A fitted model's guesses for possibly hypothetical materials (not first-principles results):

- PbSr3Se2S2 in P4/mmm, No. 123: ML-HSE06 estimated Eg 1.59 eV